Estimated by a model fitted to DFT

HfO2 (space group Pca21), nearest-neighbour configuration of an empty O lattice site and Nb at a site normally held by Hf by ML-HSE06 -> complex binding energy for total charge +2 0.38 eV
beta-Si3N4, complex of C replacing a N atom and substitutional Sr on the Si sublattice by ML-estimated HSE06 -> binding energy (positive if they attract) (C_N(+1) + Sr_Si(+2) → C_N–Sr_Si(+3)) 2.13 eV
fluorite CaF2, 1NN complex of F on the Ca sublattice with the N interstitial by estimated HSE06 -> binding energy of the complex formed via F_Ca(-2) + N_i(-1) → F_Ca–N_i(-3) 1.03 eV
bixbyite In2O3 (space group Ia-3), Se_O substitutional defect with substitutional Al on the In site as its nearest neighbour by ML-predicted HSE06 (remark: shallow levels aren't counted) -> transition level below conduction band (+6/+4) 2.08 eV